Values estimated by a neural network for known or invented materials (not calculations)

According to ML-r2SCAN meta-GGA, CInTiZr in P-6m2 has a hydrostatic bulk modulus of 131 GPa.